Surrogate-model predictions

With ML-estimated r²SCAN+rVV10, we obtain for the monoclinic Pd$_7$Se$_2$(001)/cubic PbTiO$_3$(110) interface (remark: this method failed a lab check: work of separation) a work of separation of 1.08 J/m².